Estimates, from a fitted model

# ML-estimated Vickers hardness H_V [GPa]; ML-estimated shear modulus [GPa]; ML-estimated bulk modulus K [gigapascals]; ML-estimated room-temperature thermal conductivity [W/m·K]
Hf0.57Mo0.43C: 22 190 280 21
AuCo2Sn: 4.1 58 170 36
ErB2Sn2: 5.3 55 100 27
orthorhombic DyCrB4 (Pbam, #55): 24 200 210 13
Al2Zn3Si6O18: 10 59 150 4.8
CeHfWC3: 17 120 200 9
HgRh: 1.6 49 160 63
FeGePdPt: 3.2 40 180 13